Predictions of a model fitted to DFT for materials that may not exist (not simulated directly)

Crystal, Method, Remark, Hole barrier from the first layer into the second [eV]
AlAsSb (Sb content 12.5%)/indium phosphide (substrate: In0.5Al0.5As(001)), ML-HSE06 + SOC, this method failed a lab check, 0.2
In0.5Ga0.5P/CdS on Ge(001), ML-HSE06 + SOC, this method failed a lab check, 0.9
InGaAs (In content 6.25%)/Al0.3125Ga0.6875As0.5625Sb0.4375 (substrate: InP(001)), ML-HSE06 + SOC, this method failed a lab check, -0.1
SiGe (Ge content 87.5%)/GeSn (Sn content 6.25%) (substrate: InP(001)), ML-HSE06 + SOC, this method failed a lab check, -0.1